formula; space group; theory; resistivity at 300 K [μΩ cm]
Hf2MoFe5B2; P4/mbm; ML-r2SCAN; 46.4
tetragonal BaMo6Pd3C7; I-4m2; ML-PBEsol; 67
hexagonal TmMnGa7Ge3; P-62m; ML-PBEsol; 58
orthorhombic DyAsS; Pnma; ML-r2SCAN; 49
orthorhombic SrScFe3; Cmcm; ML-r2SCAN; 60
LiPd; R-3m; ML-r2SCAN; 6.6
rhombohedral NiTi3S6; R3m; ML-PBEsol+SOC; 95
orthorhombic LiDy2Ir2; Immm; ML-r2SCAN; 24.1
trigonal Zr4InB7; P-3m1; ML-PBEsol+SOC; 14.4
cubic ZrZn4; Fm-3m; ML-PBEsol; 20.9
monoclinic Ge5Se6; C2/m; ML-r2SCAN; 88
tetragonal TiPt2Cu; I4/mmm; ML-PBEsol+SOC; 12.8
ULa2In; Fm-3m; ML-PBEsol; 95
tetragonal HfRhIr2; P4/mmm; ML-PBEsol+SOC; 12.5
La49Ni14CS16; Imm2; ML-r2SCAN; 249
orthorhombic Ta5Ti12BC4N3; Fmm2; ML-r2SCAN; 37.9
rhombohedral Hf3Mn3Mo5N10; R-3m; ML-r2SCAN; 84
monoclinic Fe2Ga7Si2; P21/c; ML-PBEsol; 88
hexagonal CuAg8In2; P-62m; ML-r2SCAN; 5.9
YRu2Al2B; P4/mmm; ML-r2SCAN; 26.5
monoclinic Ti2Mn2C3; C2/m; ML-r2SCAN; 49
tetragonal Mg3Nb2NiCu3; I4mm; ML-r2SCAN; 22.8
rhombohedral YPu3Si2Ag2Ru3; R3m; ML-r2SCAN; 122
tetragonal Mg12VSi3; I4/mmm; ML-r2SCAN; 35.1